The numbers that follow are not calculations or measurements: all are machine-learned estimates of what the specified method would give. Some random noise has been added.

Applied to the Co-W pair (Co_C–W_i) in cubic diamond (C), ML-predicted HSE06 gives the binding energy (positive if they attract) (between neutral defects) as about 4.12 eV.
For reference, the ML-predicted HSE06 binding energy (positive if they attract) (between neutral defects) for an O–W defect pair (O(i)–W(i)) in C (Fd-3m) is 5.3 eV.
What does ML-predicted HSE06 give for the E_bind for neutral defects (energy released on pairing) of the iron–yttrium complex (FeSc–YSc) in cubic scandium sesquioxide? 0.50 eV.
For a nitrogen-site vacancy complexed with a scandium-for-boron substitution in h-BN, the ML-predicted HSE06 pair binding energy (isolated defects minus complex) for neutral defects is 2.8 eV.
Here the binding energy (positive = bound) for neutral pair from neutral constituents for the Ti–Ni complex (Ti_B–Ni_i) in cubic boron arsenide (F-43m) is given by ML-predicted HSE06 as 2.2 eV.
Going by ML-predicted HSE06, the binding energy (energy cost of separating the pair) for neutral pair from neutral constituents for B on Zn's site next to interstitial O in B4 ZnO should be 1.9 eV.
With exchange and correlation described by ML-predicted HSE06, the Eb (isolated defects minus complex) for neutral pair from neutral constituents for the Alᵢ–S_P center in indium phosphide (InP) is 0.2 eV.
